Estimated by a model fitted to DFT

| formula | functional | remark | W_sep [J/m^2] |
|---|---|---|---|
| Mg (0001)/SrAg₅ (0001) interface | ML-predicted r2SCAN+rVV10 | - | 1.75 |
| rhombohedral CuAlO₂ (011̄2)/Tb₂O₂Te (101) interface | ML-predicted r2SCAN+rVV10 | - | 0.97 |
| R-3m Y2C(0001) on Fm-3m Rh(111) | ML-predicted r2SCAN+rVV10 | - | 4.2 |
| MnTe (101̄0)/Mg₃Sb₂ (0001) interface | ML-predicted r2SCAN+rVV10 | - | 0.54 |
| Sr (001) coating on Mo-terminated MoB₂ (0001) | ML-predicted r2SCAN+rVV10 | this method has passed no lab check, and failed one on pairs that react | 1.81 |
| R-3m RbLaSe2(0001) on R-3 MnTiO3(0001) | ML-predicted r2SCAN+rVV10 | - | 0.53 |
| La (001) coating on LiCl (001) | ML-predicted r2SCAN+rVV10 | this method failed a lab check: a work of adhesion's change between two substrates | 0.34 |
| TiSi (001)/Rb₂PtS₂ (011) interface | ML-predicted r2SCAN+rVV10 | this method failed a lab check: work of separation | 0.69 |
| Mo₂B (101)/AlSb (110) interface | ML-predicted r2SCAN+rVV10 | this method failed a lab check: work of separation | 2.55 |
| InGaO₃ (101̄2)/cubic GaN (110) interface | ML-predicted r2SCAN+rVV10 | - | 2.39 |
| Rh (100)/Cu₃Ge (001) interface | ML-predicted r2SCAN+rVV10 | - | 4.11 |
| δ-NbN (100)/Ta₄AlC₃ (0001) interface | ML-predicted r2SCAN+rVV10 | - | 3.08 |